Source of all values: a machine-learned model estimating the named method's output, not calculations or measurements. Some random noise has been added.

Property: work of separation; system: the Be(0001)-on-Mo-ended MoB2(0001) (rhombohedral MoB2 structure) interface carrying F at an areal density of 3.2 nm^-2 (remark: not checked against measurements); ML-r2SCAN value: 2.20 J/m2.
Checked the ML-r2SCAN work of separation (relaxed separated slabs minus the joined interface, per unit area, with the impurity on its preferred side) for the Mo(110)/La2SiO5(-101) (X1 oxyorthosilicate structure) interface with an amount of Cl equivalent to 0.62 ML (remark: not checked against measurements) and got about 0.1 J/m2.
The table lists the ML-r2SCAN+rVV10 interfacial work of separation (both surfaces relaxed, impurity retained by the one that binds it more strongly) for Al(111) in contact with antifluorite-type Li2O(111) across an interface containing Cl at 6.3 atoms per nm² (remark: this method failed a lab check: a work of adhesion's change between two substrates) as 0.5 J/m².
If you need the pair binding strength (energy by which the neutral pair lies below its separate neutral constituents) for the first-neighbour pair formed by N on the S sublattice and an extra C atom between lattice sites in bulk 2H-WS2, ML-HSE06 gives 1.4 eV.
With ML-r2SCAN+rVV10, the relaxed separation work (lower of the values for leaving the impurity on the film or on the substrate) for the Bi(0001)-on-YB6(111) (calcium hexaboride structure) interface carrying 13.0 atoms/nm² of P (remark: this method has passed no lab check, and failed one on pairs that react) is about 0.5 J/m².
Q: What is the ML-r2SCAN best-site segregation energy for the F interstitial at the interface that Si(001) forms with YNi (relaxed from COD 2106095) (remark: an idealized interface)? A: about -2.26 eV.
The ML-r2SCAN prediction for the relaxed separation work (lower of the values for leaving the impurity on the film or on the substrate) of the Ag(111)-on-TiN(110) (rock salt structure) interface carrying N impurities at 7.3e14 cm⁻² (remark: not checked against measurements) is 1.0 J/m².
